Estimated by a model fitted to DFT

fcc Ag(100)/cubic InP(111)B junction
functional: ML-predicted r²SCAN+rVV10
remark: this method failed a lab check: work of separation
separation work: 1.43 J/m²

tetragonal BaO2(001)/cubic PbS(100) junction
functional: ML-predicted r²SCAN+rVV10
separation work: 0.41 J/m²

Fm-3m YSe(100) on F-43m TiNiSn(100)
functional: ML-predicted r²SCAN+rVV10
remark: this method failed a lab check: work of separation
separation work: 2 J/m²

In(101) on InTaO4(010) (wolframite structure)
functional: ML-predicted r²SCAN+rVV10
remark: this method failed a lab check: a work of adhesion's change between two substrates
ideal work of separation (W_sep): 0.92 J/m²

P4/mmm CuAu(110) on Pnma Sb2Se3(101)
functional: ML-predicted r²SCAN+rVV10
remark: this method failed a lab check: work of separation
separation work: 0.97 J/m²

P63/mmc Ti2AlN(0001) on I4/mcm Nb5Si3(100)
functional: ML-predicted r²SCAN+rVV10
separation work: 4.42 J/m²

TiSi2(010) (Cmcm)/c-BN(110) junction
functional: ML-predicted r²SCAN+rVV10
remark: this method failed a lab check: work of separation
separation work: 2.19 J/m²

R-3m CuGaO2(11-20) on Pnma SrCaSn(001)
functional: ML-predicted r²SCAN+rVV10
separation work: 1.44 J/m²

pyrite-type RuTe2(100)/tetragonal LaOCl(001) junction
functional: ML-predicted r²SCAN+rVV10
separation work: 0.23 J/m²

Fm-3m Cu(111) on P-421m BaS3(100)
functional: ML-predicted r²SCAN+rVV10
remark: this method failed a lab check: work of separation
separation work: 1.59 J/m²

rhombohedral RbSmSe2(10-11)/cubic BaSnO3(100) junction
functional: ML-predicted r²SCAN+rVV10
separation work: 0.84 J/m²

P4/mmm MnIr(112) on Fm-3m InTe(111)
functional: ML-predicted r²SCAN+rVV10
separation work: 2.16 J/m²